Compound & Space group & Method & Formation energy [eV atom⁻¹] \\
\hline
HfZr3Mo8O32 & C2 & ML-r2SCAN & -2.54 \\
Au2SbAsTe2 & Cc & ML-r2SCAN+rVV10 & -0.03 \\
Ga2Si2O7 & P21/c & ML-HSE06 & -2.43 \\
C7H5ClN2O3 & P-1 & ML-r2SCAN+rVV10 & -0.16 \\
TaCu4As2 & R-3m & ML-r2SCAN & -0.04 \\
Co3Ga2Ni & P4/mmm & ML-PBEsol & -0.22 \\
Sc2TiSnC & P2/m & ML-rev-vdW-DF2 & -0.72 \\
Rb2CeTaBi3O10 & Imma & ML-B3LYP & -2.15 \\
Ba2Sr4Sc2ZnO10 & Pbca & ML-HSE06 & -2.90 \\
ScAl15Ge5Rh9 & P3m1 & ML-r2SCAN & -0.76 \\
Ba5Pt2Ag & I-4m2 & ML-r2SCAN & -0.53 \\
Zn5NbMn6 & Immm & ML-r2SCAN & -0.05 \\